Compound; Symmetry; Method; dip reflectivity R_dip [%]
La6V3C2Se5; P-6m2, No. 187; ML-r²SCAN; 29.9
MgAg2SbGa; P3m1, No. 156; ML-r²SCAN; 50.4
La4AuAsS2; P2/m, No. 10; ML-r2SCAN+rVV10; 18.2
Cu6Ag3PtRh6; P4/mmm, No. 123; ML-r²SCAN; 61.0
CaHoPIn2; I-4m2, No. 119; ML-r²SCAN; 40.3
Sn4BiSbGa2; P-6m2, No. 187; ML-r²SCAN; 66.0
TaPd2Se4; P21/m, No. 11; ML-r2SCAN+rVV10; 34.9
MoNiRhPd; Pmmm, No. 47; ML-r²SCAN; 66.6